crystal & symmetry & method & result \\
\hline
ZnGeF6 & No. 225 & ML-r²SCAN and HSE06 & ε(0) 5.61 \\
AgGaSn3 & No. 12 & ML-r2SCAN & estimated band-gap energy 0.00 eV \\
Sc2NbN3(01-11) surface & No. 164 & ML-r2SCAN & E_vac − EF 2.56 eV \\
Al8Cu7O19 & No. 1 & ML-HSE06 & estimated band-gap energy 2.90 eV \\